Bi69Se31 glass; ML-r2SCAN meta-GGA (remark: a learned potential made the glass); εs: 37.4
Ba2SrTi3O9 (No. 2); ML-r2SCANh; clamped-ion dielectric permittivity ε(∞): 4.29
Na6Mg3Cd3C4F26 (No. 14); ML-HSE06 hybrid DFT; clamped-ion dielectric permittivity ε(∞): 1.98
CuRhO2 (No. 166), Cu interstitial; ML-r2SCAN with HSE06 band edges (remark: further charges may be stable); transition level ε(+/0) measured from the VBM: 2.06 eV
82.4SiO2–7Al2O3–10.7TiO2 glass (mol%); ML-r2SCAN+rVV10 (remark: a learned potential made the glass); modulus of elasticity in tension: 68 GPa
film of cubic NaF(100) on orthorhombic Sr2Nb2O7(010); ML-r2SCAN+rVV10 with HSE06 band edges; VBM of NaF relative to Sr2Nb2O7: -1.65 eV
Cu2SrBr8 (No. 14); ML-r2SCAN meta-GGA; static k value: 9.2
TcGeO4 (No. 119); ML-r2SCAN meta-GGA; formation energy per atom: -1.64 eV per atom
In0.1875Ga0.8125Sb/In0.25Al0.125Ga0.625As heterostructure, strained to InP (001); ML-HSE06 + SOC (remark: this method failed a lab check); CBM of In0.25Al0.125Ga0.625As relative to In0.1875Ga0.8125Sb: -0.53 eV
Cd3Te2Se (No. 9), Er substituting for Cd; ML-r2SCAN+rVV10 with HSE06 band edges (remark: further charges may be stable; 4f levels left out); transition level ε(+/0) measured from the VBM: 1.46 eV
film of tetragonal CuBSe2(110) on orthorhombic LaYO3(001); ML-r2SCAN+rVV10 with HSE06 band edges; VBM of CuBSe2 relative to LaYO3: 2.21 eV
Bi0.94Zr0.06O0.484N0.697 glass; ML-r2SCAN meta-GGA (remark: a learned potential made the glass); εs: 28.8
amorphous Ti72Al13Zr12Nb3 oxide; ML-r2SCAN meta-GGA (remark: a learned potential made the glass); εs: 26.4
YCuZnGe2 (C2/m); ML-r2SCAN, quasi-harmonic to first order; r2SCAN-calculated average linear thermal expansivity at T = 300 K: 14.7 ppm/°C
As2TeSe2 (No. 14); ML-r2SCAN+rVV10; electron effective mass m*: 0.46 mₑ
In0.25Ga0.75As0.625Sb0.375/In0.125Al0.125Ga0.75Sb heterostructure, strained to InAs (001); ML-HSE06 + SOC (remark: this method failed a lab check); VBM of In0.25Ga0.75As0.625Sb0.375 relative to In0.125Al0.125Ga0.75Sb: -0.18 eV
Zr2NTe (P4/nmm), (001) surface; ML-DFT (PBEsol); surface energy: 0.11 J m-2
Sr3GaIn3 (No. 12); ML-r2SCAN meta-GGA; estimated band-gap energy: 0.00 eV
Fm-3m Pt(100) on F-43m GaP(100); ML-r2SCAN+rVV10 (remark: this method failed a lab check); ideal work of separation: 3.96 J m-2
Li13Lu3GaRuO15 (No. 156); ML-HSE06 hybrid DFT; estimated band-gap energy: 2.81 eV
(100)-oriented Ca4SnBi4 surface (No. 227); ML-r2SCAN meta-GGA; surface energy: 0.40 J m-2
Y6AgBi4As5 (No. 10); ML-r2SCAN+rVV10; B0: 67 GPa
cubic AcH2(111)/cubic CdS(100); ML-r2SCAN+rVV10 (remark: this method failed a lab check); ideal work of separation: 1.78 J m-2
CuGeO2 (No. 194); ML-r2SCAN meta-GGA; static k value: 12.7
KTlF2 (No. 166); ML-r2SCAN meta-GGA; hole eff. mass: 2.07 mₑ
amorphous C45W21H29N5 at 2.272 g/cm³; ML-r2SCAN+rVV10 (remark: a learned potential made the glass); energy of formation: 0.19 eV per atom
72SnO2–24.2Al2O3–3.7GeO2 glass (mol%); ML-r2SCAN+rVV10 (remark: a learned potential made the glass); energy of formation: -2.24 eV per atom
Zn4CoAuC2 (No. 59); ML-r2SCAN meta-GGA; estimated band-gap energy: 0.00 eV
Mn4Pt (No. 87); ML-r2SCAN meta-GGA; B0: 112 GPa
CdP4 (P21/c), Si on P's site; ML-HSE06 hybrid DFT (remark: further charges may be stable); transition level ε(0/-) measured from the VBM: 0.00 eV
La2Ni2Cd (P4/mbm), (310) surface; ML-DFT-LDA; vacuum work function: 3.27 eV
1L PbI2 contacted by Ta2Se; ML-r2SCAN+rVV10 with HSE06 band edges (remark: this method failed a lab check); barrier height ΦBn: -0.31 eV